Surrogate-model predictions

| Crystal | Space group | System | Method | Migration barrier [eV] |
|---|---|---|---|---|
| BN | F-43m, no. 216 | diffusion of N-site Cl via N vacancies, zinc-blende, q = -1 | surrogate HSE06 | 7.66 |